Estimates from a network trained on simulations (not first-principles results)

K₂TlTeSe (P2₁/m) / ML-r²SCAN+rVV10 / bandwidth of hyperbolic dispersion: 1.218 eV
NH₄YbCl₃ (R3) / ML-r²SCAN / electron effective mass in the ab plane: 0.46 m0
TeSe2 (C2), Sc on Te's site / ML-HSE06 (remark: further charges may be stable) / charge-state transition level (0/1-) under the CBM: 0.95 eV
Ca₃MgCl₈ (R3̄m) / ML-r²SCAN+rVV10 shifted to the HSE06 gap / α at 589 nm (direct transitions only): 0.0 per μm
CuHfFe₂O₆ (C2/c) / ML-r²SCAN+U shifted to the HSE06 gap / n(0): 2.14
Ba4Zr3O10 (I4/mmm) / ML-r²SCAN / longitudinal speed of sound: 6.31 km s⁻¹
Pa2WC3 (Immm) / ML-r²SCAN / volume-normalized absorption cross section of a small nanosphere in water (400–700 nm): 13.7 μm²/μm³
MnSb₂N₄H₈S₄ (C2/c) / ML-r²SCAN+rVV10 / logarithmic volume derivative of the magnetic moment: 0.04
Al₂Ti₃Sm₂ (Cmmm) / ML-r²SCAN / reflectance at 450 nm: 53.6 %
Sr2Pd3ZnGa4 (P-4m2) / ML-r²SCAN / interband contribution to ε2 at 2 eV: 12.1
TbFe₈Si₇Pd₁₆ (Amm2) / ML-r²SCAN / interband contribution to ε2 at 1.5 eV: 28.1
NaAlF₄(010) deposited on LaP(100) / ML-r²SCAN+rVV10 with HSE06 band edges / conduction-band offset (film minus the substrate): 2.58 eV